Values estimated by a neural network for real and hypothetical materials (not first-principles results):

Calculations on CaCo2Cu9 (P6/mmm) with ML-DFT (r2SCAN) yield a resistivity at 300 K of 11.0 μΩ cm. With ML-PBEsol with spin–orbit coupling, we obtain for ScNiPtCu (Pmmm) a resistivity at 300 K of 11.8 μΩ cm. With ML-DFT (r2SCAN), we obtain for intermetallic Ni2ZrIn (Fm-3m, No. 225) a resistivity at 300 K of 48 μΩ cm. With ML-DFT (r2SCAN), we obtain for Th5Zr2Ge4W2Se9 (Immm, No. 71) a resistivity at 300 K of 47 μΩ cm. Calculations on intermetallic LaSc3Ga20Pd4 (Fmmm, No. 69) with ML-DFT (r2SCAN) yield a resistivity at 300 K of 37.4 μΩ cm. With ML-DFT (r2SCAN), we obtain for Rh3ZnO (rhodium zinc oxide) (Pm-3m, No. 221) a resistivity at 300 K of 29.5 μΩ cm. With ML-DFT (r2SCAN), we obtain for orthorhombic Mo2C a resistivity at 300 K of 34.9 μΩ cm. With ML-DFT (r2SCAN), we obtain for intermetallic LaAl11Ga15Co7 (C2/m, No. 12) a resistivity at 300 K of 55 μΩ cm. Calculations on intermetallic V3In2Pd9 (F-43m, No. 216) with ML-DFT (r2SCAN) yield a resistivity at 300 K of 94 μΩ cm. With ML-PBEsol with spin–orbit coupling, we obtain for Ti2Mn3Ge4MoAs2 (P1, No. 1) a resistivity at 300 K of 115 μΩ cm. Calculations on ReN2H (Pmn2_1, No. 31) with ML-DFT (PBEsol) yield a resistivity at 300 K of 26.5 μΩ cm. With ML-PBEsol with spin–orbit coupling, we obtain for Se5SbP (P4/mmm, No. 123) a resistivity at 300 K of 47 μΩ cm.